Machine-learning estimates, not calculations

- tetragonal Y2BiO2(001) covered by hexagonal carbon(0001): surrogate r2SCAN+rVV10 work of separation 1.3 J/m²
- hexagonal Nb5N6(10-12) covered by orthorhombic nickel germanide (001): surrogate r2SCAN+rVV10 work of separation 2.1 J/m²
- NaCl-type indium monotelluride (100) covered by tetragonal molybdenum dioxide (001): surrogate r2SCAN+rVV10 work of separation 0.9 J/m²
- defect chalcopyrite zinc indium telluride (100) covered by NaCl-type sodium iodide (100): surrogate r2SCAN+rVV10 work of separation 0.1 J/m²
- Cm ScAl3N4(010) [wurtzite (11-20)] on Pbam Ca2SnO4(010): surrogate r2SCAN+rVV10 work of separation 1.8 J/m²
- hexagonal vanadium aluminum carbide (0001) covered by orthorhombic YGe3(021): surrogate r2SCAN+rVV10 work of separation 3.7 J/m²
- R-3m Bi4Se3(0001) on P63/mmc LaSeF(0001): surrogate r2SCAN+rVV10 (remark: this method failed a lab check: work of separation) work of separation 0.5 J/m²
- P63/mmc Mg(0001) on Pm-3m CuAu3(111): surrogate r2SCAN+rVV10 work of separation 2.4 J/m²